Estimates from a network trained on simulations for known or invented materials:

We ran ML-r²SCAN on Ba3Pt3Ga8 in Immm and found that its density ρ is 8.2 g/cm^3.
We ran ML-r2SCAN+rVV10 on Na3NpSn2Se6 in C2/m and found that its density ρ is 5.5 g/cm^3.